# Predictions of a model fitted to DFT for materials that may not exist (not calculations)

Pd₂CrIn in P4/mmm; ML-DFT-r2SCAN; Θ_D 300 K
Hf₃Zr₇Ga₃Sb₃ in P-62m; ML-DFT-r2SCAN; Θ_D 332 K
TbCoGe in Pnma; ML-DFT-r2SCAN; Θ_D 327 K
Hf₃Ca₂Ni in P4/mmm; ML-DFT-r2SCAN; Θ_D 235 K
ScNb₂V₉B₁₂ in Pm; ML-DFT-r2SCAN; Θ_D 951 K
Ba₂Ca₃Ni₅Si₅ in P-6m2; ML-DFT-r2SCAN; Θ_D 306 K
BaYAuO₃ in P2₁/m; ML-r²SCAN+rVV10; Θ_D 236 K
La₂Au₂SnSi in P3m1; ML-DFT-r2SCAN; Θ_D 233 K